Machine-learning estimates, not calculations

[ML-estimated r2SCAN+rVV10] cubic BAs(111)B/rhombohedral RbTmO₂(0001) stack: separation work = 0.49 J/m^2
[ML-estimated r2SCAN+rVV10] tetragonal NbPd₃(112)/monoclinic HfS₃(001) stack (remark: this method failed a lab check: work of separation): separation work = 1.43 J/m^2
[ML-estimated r2SCAN+rVV10] P-31m Ta2N(0001) on I4/mmm BaO2(001) (remark: this method failed a lab check: work of separation): separation work = 6.13 J/m^2
[ML-estimated r2SCAN+rVV10] P4/mmm FeNi(001) on Fm-3m Pb(111): separation work = 2.3 J/m^2
[ML-estimated r2SCAN+rVV10] C2/m Pt3Si(110) on R-3 ZnSnF6(01-12) (remark: this method failed a lab check: work of separation): separation work = 0.5 J/m^2
[ML-estimated r2SCAN+rVV10] cubic CoSi(110)/NaCl-type ThSe(100) stack: separation work = 2.39 J/m^2
[ML-estimated r2SCAN+rVV10] P63/mmc Tm(0001) on I4/mmm Pt2Si(101): separation work = 4.15 J/m^2
[ML-estimated r2SCAN+rVV10] La(001) on top of ReB₂(101̄0) (rhenium diboride structure) (remark: this method has passed no lab check, and failed one on pairs that react): ideal work of separation (W_sep) = 3.31 J/m^2
[ML-estimated r2SCAN+rVV10] Fm-3m TbAs(100) on I-4 ZnIn2Te4(100) (remark: this method failed a lab check: work of separation): separation work = 0.32 J/m^2
[ML-estimated r2SCAN+rVV10] P4/nmm InBi(001) on Fm-3m Fe3Si(111): separation work = 1.84 J/m^2
[ML-estimated r2SCAN+rVV10] C49 ZrSi₂(001)/rutile-type RuO₂(100) stack: separation work = 4.14 J/m^2
[ML-estimated r2SCAN+rVV10] Chevrel-phase Mo₃Te₄(101̄1)/hexagonal Ti₃Se₄(101̄0) stack: separation work = 1.11 J/m^2
[ML-estimated r2SCAN+rVV10] I4/mmm Ba2ZrO4(001) on I-42d MgSiAs2(101): separation work = 0.71 J/m^2
[ML-estimated r2SCAN+rVV10] tetragonal MoO₂(100)/orthorhombic Sr₂Ta₂O₇(010) stack (remark: this method failed a lab check: work of separation): separation work = 0.53 J/m^2
[ML-estimated r2SCAN+rVV10] A15 Nb₃Au(111)/cubic PbS(111) stack (remark: this method failed a lab check: work of separation): separation work = 2.45 J/m^2
[ML-estimated r2SCAN+rVV10] cuprite Cu₂O(111)/hexagonal AlN(101̄0) stack: separation work = 2.6 J/m^2
[ML-estimated r2SCAN+rVV10] fcc Cu(100)/monoclinic Pb₂O₃(101̄) stack (remark: this method failed a lab check: work of separation): separation work = 2.02 J/m^2
[ML-estimated r2SCAN+rVV10] rhombohedral LiPb(112̄0)/cubic Laves phase ScNi₂(111) stack: separation work = 2.17 J/m^2
[ML-estimated r2SCAN+rVV10] orthorhombic MoGe₂(001)/bct In(110) stack: separation work = 2.34 J/m^2
[ML-estimated r2SCAN+rVV10] face-centered cubic Pd(110)/trigonal SnSe₂(0001) stack (remark: this method failed a lab check: work of separation): separation work = 1.98 J/m^2
[ML-estimated r2SCAN+rVV10] tetragonal TiAl(001)/tetragonal Cu₂ZnSiTe₄(001) stack (remark: this method failed a lab check: work of separation): separation work = 2.94 J/m^2
[ML-estimated r2SCAN+rVV10] CoAl(110) on top of PtCoO₂(011̄2) (delafossite structure) (remark: this method has passed no lab check, and failed one on pairs that react): ideal work of separation (W_sep) = 2.89 J/m^2
[ML-estimated r2SCAN+rVV10] orthorhombic CoGe₂(201)/tetragonal Zr₃Te(110) stack: separation work = 4.72 J/m^2
[ML-estimated r2SCAN+rVV10] Pa-3 CuS2(100) on P63/mmc Hf3Al3C5(0001): separation work = 2.75 J/m^2
[ML-estimated r2SCAN+rVV10] P63/mmc Ti(0001) on R-3m PtCoO2(01-12): separation work = 5.13 J/m^2
[ML-estimated r2SCAN+rVV10] tetragonal CoPt(101)/orthorhombic SrSn(010) stack: separation work = 1.79 J/m^2
[ML-estimated r2SCAN+rVV10] P-3m1 HfTe2(0001) on I4/mmm Mn2Au(001): separation work = 1.17 J/m^2
[ML-estimated r2SCAN+rVV10] P6/mmm YGa2(0001) on Pm-3m LaPb3(100): separation work = 2.18 J/m^2
[ML-estimated r2SCAN+rVV10] P63/mmc Co(10-10) on P42/mnm GeO2(100) (remark: this method failed a lab check: work of separation): separation work = 1.12 J/m^2
[ML-estimated r2SCAN+rVV10] P63/mmc Re(10-11) on Fm-3m Ag(110): separation work = 3.04 J/m^2
[ML-estimated r2SCAN+rVV10] P4/nmm TmOI(001) on I-4 ZnIn2Se4(100): separation work = 0.14 J/m^2
[ML-estimated r2SCAN+rVV10] Fd-3m YNi2(100) on R32 Ni3S2(10-11): separation work = 2.53 J/m^2